Predictions of a model fitted to DFT (not simulated directly).

When C₂CaO₆Sr [R-3, #148] is calculated with ML-DFT (r2SCAN), the F_vib(50 K) is 98.7 meV per atom.
We ran ML-DFT (r2SCAN) on the tin nitride Sn₃N₄ [Fd-3m, #227] and found that its F_vib(50 K) is 71.3 meV per atom.